Formula & Symmetry & System & Functional & Remark & Result \\
\hline
SrO(100)/Sr2Nb2O7(010) interface & - & - & ML-r2SCAN+rVV10 & this method failed a lab check & ideal work of separation (W_sep) 0.72 J/m2 \\
TiAl3(101)/YScO3(100) stack & - & - & ML-r2SCAN+rVV10 with HSE06 band edges & this method failed a lab check & φ_Bn 1.91 eV \\
Sr3Sn2P4 & No. 14 & As_P defect, under the most favorable growth conditions for the defect & ML-r2SCAN with HSE06 band edges & further charges may be stable & midgap formation energy -0.02 eV \\
TiN(100)/MgS(100) stack & - & - & ML-r2SCAN+rVV10 with HSE06 band edges & this method failed a lab check & φ_Bn 0.90 eV \\
Sr4Al6WO16 & No. 82 & V_O defect, under the most favorable growth conditions for the defect & ML-r2SCAN with HSE06 band edges & further charges may be stable & midgap formation energy 0.86 eV \\
interface of Ba0.5Sr0.5HfO3 with La0.5Y0.5Ga0.25Sc0.75O3 on a (001) KTa0.25Nb0.75O3 substrate & - & - & an ML model of a dielectric-dependent hybrid + spin-orbit coupling & this method failed a lab check & valence-band offset (first layer minus the second layer) -0.47 eV \\
Ge2Si & No. 63 & temperature: 300 & ML-r2SCAN+rVV10 & - & isotope-pure κ_ph at T = 300 K, averaged over directions (BTE, r2SCAN) 52 W/(m·K) \\
Hf2Sc3CdRuO11(111) & No. 5 & - & ML-r2SCAN & - & specific surface energy 1.26 J/m2 \\
ScPt(110)/SnO2(100) interface & - & - & ML-r2SCAN+rVV10 & this method failed a lab check & ideal work of separation (W_sep) 3.07 J/m2 \\
CaYCo(130) & No. 63 & - & ML-r2SCAN & - & r²SCAN ΔE_ads(C) 1.80 eV \\
Cs9Na3Cd2Br16 & No. 189 & - & ML-r2SCAN+rVV10 & - & electron effective mass 0.52 m0 \\
Sr6Y2Al4O15 & No. 5 & La_Y defect & ML-HSE06 & further charges may be stable & E(0/-1) - E_VBM 5.72 eV \\
Rh in Pt at 900 K & - & - & ML-r2SCAN & - & intergranular segregation free energy 0.06 eV \\
TaV5WO18 & No. 11 & - & ML-HSE06 & - & estimated E_gap 2.66 eV \\
Pd(001) on N-ended TaN(11−21) (ε-TaN structure) & - & - & ML-r2SCAN+rVV10 & this method failed a lab check & separation work 3.25 J/m2 \\
GaBO2Te & No. 36 & - & ML-HSE06 & - & estimated E_gap 1.92 eV \\
LaRhSiN & No. 129 & - & ML-r2SCAN & - & unscreened plasma frequency 3.67 eV \\
KBaCrF6 & No. 149 & - & ML-r2SCAN+U & - & electron effective mass 13.5 m0 \\
Sr2LaSbO6 & No. 14 & for T = 300 K & ML-r2SCAN & - & isotope-pure lattice thermal conductivity (LTC) 2.22 W/(m·K) \\
amorphous Ga25Se75 & - & - & ML-HSE06 & a learned potential made the glass & estimated band gap (tail states excluded) 1.89 eV \\
YPS & P4/nmm & (001) surface & ML-r2SCAN+rVV10 & - & specific surface energy 0.58 J/m2 \\
MoP4 & C2/c & Mo and P on each other's sites, charge: 0 & ML-r2SCAN & - & ΔE for site exchange of a nearby atom pair 4.38 eV \\
cubic ScF3 & - & Zn_i defect, under the most favorable growth conditions for the defect & ML-r2SCAN with HSE06 band edges & further charges may be stable & midgap formation energy -0.24 eV \\
Ba3CaMg4 & P4/mmm & - & ML-r2SCAN & - & unscreened plasma frequency 3.44 eV \\
Zr3Ni4Ga4 & No. 119 & - & ML-r2SCAN, quasi-harmonic to first order & - & mean linear thermal expansion coefficient at 300 K from r2SCAN 9.8 10⁻⁶/K \\
La6Ga2N(201) & No. 12 & - & ML-r2SCAN & - & specific surface energy 0.78 J/m2 \\
amorphous Te50As33Sb17 & - & - & ML-HSE06 & a learned potential made the glass & estimated band gap (tail states excluded) 1.27 eV \\
CuSO4 & No. 88 & - & ML-r2SCAN & - & ε(0) 9.3 \\
Nb5Si3 on β-Ga2O3(-201) & - & - & ML-r2SCAN with HSE06 band edges & this method failed a lab check & φ_Bn 0.00 eV \\
P42/mnm MgSb2O6(001) on Pm-3m CsPbCl3(100) & - & - & ML-r2SCAN+rVV10 & this method failed a lab check & ideal work of separation (W_sep) 1.02 J/m2 \\
LaRh2–β-Ga2O3(100) interface & - & - & ML-r2SCAN & - & interface energy -1.86 J/m2 \\
GdAgSb2 & P4/nmm & - & ML-r2SCAN & - & unscreened plasma frequency 4.42 eV \\